Crystal	Space group	Theory	Estimated band gap [eV]
Zn3SiPS2Cl3	Fmm2, #42	ML-HSE	3.61